These calculated values have been blurred a little, so none is exact

compound  space group  system  method  remark  result
SiGe, ordered as zinc blende (the real alloy is random)  -  V_Ge-V_Ge complex  approximate HSE06  v_Ge–v_Ge(-1) can rearrange into a lower defect; v_Ge–v_Ge(-2) can rearrange into a lower defect; a lower state of v_Ge–v_Ge(-2) may be missing  E(-1/-2) − E_VBM 0.71 eV
monoclinic ZrO2  -  oxygen vacancy beside substitutional aluminum on the zirconium sublattice  approximate HSE06  -  position of the 0/-1 level above the VBM 4.24 eV
3C-SiC  -  complex of O substituting for C and a V_Si vacancy  approximate HSE06  -  0/-1 thermodynamic level (from VBM) 2.32 eV
fluorite CaF2  -  Y_Ca-V_F complex  approximate HSE06  -  ε(+1/0) above the valence band maximum 8.21 eV
bulk 2H-WSe2  -  complex of substitutional O on the Se site and a vacancy left by a missing Se atom at nearest-neighbour separation  approximate HSE06  -  position of the 0/-1 level above the VBM 1.32 eV
monoclinic HfO2  -  S substituting for O  approximate HSE06  -  thermodynamic charge transition level (+4/+2) from the valence band 2.16 eV
B4 ZnO  -  Si_Zn-V_Zn pair  approximate HSE06  -  +2/+1 level, VBM-referenced 0.24 eV
zinc-blende CdTe  F-43m  Ag atom occupying a Cd site  approximate HSE06  -  0/-1 level relative to the VBM 0.03 eV
2H-WS2  -  first-neighbour pair formed by the Cl-on-S substitution and Cl occupying one S site  approximate HSE06  -  0/-1 level relative to the VBM 1.16 eV
α-quartz SiO2  P3221  P_Si substitutional defect immediately neighbouring interstitial F  approximate HSE06  P_Si–F_i(0) is lower with its parts further apart; the host may rearrange around P_Si–F_i(-2)  0/-2 level, VBM-referenced 6.92 eV
rutile SnO2  P42/mnm  aluminum replacing a tin atom  approximate HSE06  -  0/-1 level, VBM-referenced 0.65 eV
alpha-GaN  -  Ga_i interstitial beside B on the Ga site  approximate HSE06  the host may rearrange around B_Ga–Ga_i(-1)  ε(0/-1) above the valence band maximum 3.06 eV